Values estimated by a neural network for possibly hypothetical materials

tetragonal TbPdC (P42/mmc) by ML-r2SCAN => bulk modulus 134 GPa